Compound  Method  Remark  Result
CdTe(100) [F-43m]/Ge(110) [Fd-3m] heterointerface, fit 3  ML-r2SCAN+rVV10 with HSE06 band edges  -  valence band lineup (CdTe measured from Ge) -1.0 eV
LiF(100) [Fm-3m]/SiC2N4(100) [Pn-3m] heterointerface, fit 2  ML-r2SCAN+rVV10 with HSE06 band edges  -  valence band lineup (LiF measured from SiC2N4) -2.7 eV
TiO2(110) [P42/mnm]/InNbO4(010) [P2/c] heterointerface  ML-r2SCAN+rVV10 with HSE06 band edges  -  valence band lineup (TiO2 measured from InNbO4) 0.4 eV
Na2PtO2(011) [Immm]/CuAlS2(101) [I-42d] heterointerface  ML-r2SCAN+rVV10 with HSE06 band edges  -  valence band lineup (Na2PtO2 measured from CuAlS2) 0.9 eV
InP(110) [F-43m]/CuAlS2(110) [I-42d] heterointerface  ML-r2SCAN+rVV10 with HSE06 band edges  -  valence band lineup (InP measured from CuAlS2) 0.4 eV
BeTe(110) [F-43m]/ZrO2(100) [Pca21] heterointerface  ML-r2SCAN+rVV10 with HSE06 band edges  -  valence band lineup (BeTe measured from ZrO2) 3.9 eV
SrGa4O7(100) [C2/c]/Bi2MgO6(101) [P42/mnm] heterointerface  ML-r2SCAN+rVV10 with HSE06 band edges  -  valence band lineup (SrGa4O7 measured from Bi2MgO6) 0.1 eV
Ba3TiS5(001) [I4/mcm]/Ba2NF(10-11) [R-3m] heterointerface  ML-r2SCAN+rVV10 with HSE06 band edges  -  valence band lineup (Ba3TiS5 measured from Ba2NF) -0.6 eV
CaCO3(10-14) [R-3c]/Sr3GeO(010) [Pnma] heterointerface  ML-r2SCAN+rVV10 with HSE06 band edges  -  valence band lineup (CaCO3 measured from Sr3GeO) -5.2 eV
FeGa3(111) [P42/mnm]/Tb2O2Te(101) [I4/mmm] heterointerface  ML-r2SCAN+rVV10 with HSE06 band edges  4f levels left out  valence band lineup (FeGa3 measured from Tb2O2Te) 0.4 eV
SrTiN2(001) [P4/nmm]/Na2Te(111) [Fm-3m] heterointerface  ML-r2SCAN+rVV10 with HSE06 band edges  -  valence band lineup (SrTiN2 measured from Na2Te) 0.9 eV
ThOSe(001) [P4/nmm]/PbS(110) [Fm-3m] heterointerface  ML-r2SCAN+rVV10 with HSE06 band edges  -  valence band lineup (ThOSe measured from PbS) -1.1 eV
RbF(100) [Fm-3m]/NbFeSb(110) [F-43m] heterointerface  ML-r2SCAN+rVV10 with HSE06 band edges  -  valence band lineup (RbF measured from NbFeSb) -5.8 eV
Si(111) [Fd-3m]/MgSiO3(0001) [R-3] heterointerface  ML-r2SCAN+rVV10 with HSE06 band edges  -  valence band lineup (Si measured from MgSiO3) 2.4 eV
NaHoS2(10-14) [R-3m]/ZrSe3(001) [P21/m] heterointerface  ML-r2SCAN+rVV10 with HSE06 band edges  4f levels left out  valence band lineup (NaHoS2 measured from ZrSe3) 0.1 eV
P3221 SiO2(01-11) on I-42d SiO2(100), fit 2  ML-r2SCAN+rVV10 with HSE06 band edges  -  valence band lineup (film measured from the substrate) 0.4 eV
InSe(0001) [P63/mmc]/NaScO2(10-14) [R-3m] heterointerface  ML-r2SCAN+rVV10 with HSE06 band edges  -  valence band lineup (InSe measured from NaScO2) 0.3 eV
Mg2SiO4(100) [Pnma]/ZnSe2(100) [Pa-3] heterointerface  ML-r2SCAN+rVV10 with HSE06 band edges  -  valence band lineup (Mg2SiO4 measured from ZnSe2) -2.0 eV
KI(110) [Fm-3m]/LaAlO3(01-12) [R-3c] heterointerface  ML-r2SCAN+rVV10 with HSE06 band edges  -  valence band lineup (KI measured from LaAlO3) 0.0 eV
R-3c Ga2O3(01-12) on Pbam Ca2SnO4(010)  ML-r2SCAN+rVV10 with HSE06 band edges  -  valence band lineup (Ga2O3 measured from Ca2SnO4) -0.3 eV
Ba2PdF6(100) [Cmce]/Nb2Se9(010) [P-1] heterointerface  ML-r2SCAN+rVV10 with HSE06 band edges  -  valence band lineup (Ba2PdF6 measured from Nb2Se9) -2.2 eV
BaZrO3(100) [Pm-3m]/Ba2CaWO6(101) [I4/m] heterointerface, fit 4  ML-r2SCAN+rVV10 with HSE06 band edges  -  valence band lineup (BaZrO3 measured from Ba2CaWO6) -0.1 eV
Pbcn CaB2O4(001) on P4/nmm BaZrN2(001)  ML-r2SCAN+rVV10 with HSE06 band edges  -  valence band lineup (CaB2O4 measured from BaZrN2) -4.0 eV
AlSb(110) [F-43m]/AlWO4(20-1) [C2/m] heterointerface  ML-r2SCAN+rVV10 with HSE06 band edges  -  valence band lineup (AlSb measured from AlWO4) 1.6 eV